* Co(0001) on top of ScPO₄(100): ML-r2SCAN+rVV10 with HSE06 band edges n-type SBH 2.2 eV
* In(101) on top of Li₃PO₄(010): ML-r2SCAN+rVV10 with HSE06 band edges n-type SBH 4.1 eV
* Cu(111) on top of CeO₂(110): ML-r2SCAN+rVV10 with HSE06 band edges n-type SBH 0.9 eV
* Ni(001) on Si2N2O(010) (sinoite structure): ML-r2SCAN+rVV10 with HSE06 band edges n-type SBH 4.2 eV
* Al₃Sc(111) on top of AlN(11−20): ML-r2SCAN+rVV10 with HSE06 band edges n-type SBH 2.5 eV
* In(101) on top of LaScO₃(100): ML-r2SCAN+rVV10 with HSE06 band edges n-type SBH 2.1 eV
* Ir(001) on top of SrHfO₃(001): ML-r2SCAN+rVV10 with HSE06 band edges n-type SBH 2.5 eV
* Zn(0001) on YAlO3(001) (orthorhombic perovskite structure): ML-r2SCAN+rVV10 with HSE06 band edges n-type SBH 3.3 eV
* Zr(0001) on top of rutile-type GeO₂(110): ML-r2SCAN+rVV10 with HSE06 band edges n-type SBH 0.4 eV
* Ru(0001) on top of YOF(0001): ML-r2SCAN+rVV10 with HSE06 band edges n-type SBH 3.1 eV
* NiAl(110) on top of BeAl₂O₄(101): ML-r2SCAN+rVV10 with HSE06 band edges n-type SBH 4.3 eV
* NiAl(110) on top of Y₂SiO₅(001): ML-r2SCAN+rVV10 with HSE06 band edges n-type SBH 3.0 eV
* Na(110) on Si2N2O(010) (sinoite structure): ML-r2SCAN+rVV10 with HSE06 band edges n-type SBH 3.3 eV
* Sb(0001) on top of AlN(11−20): ML-r2SCAN+rVV10 with HSE06 band edges n-type SBH 3.4 eV
* Au(111) on top of KBr(110): ML-r2SCAN+rVV10 with HSE06 band edges n-type SBH 3.1 eV
* Tl(0001) on La2O3(0001) (A-type sesquioxide structure): ML-r2SCAN+rVV10 with HSE06 band edges n-type SBH 2.0 eV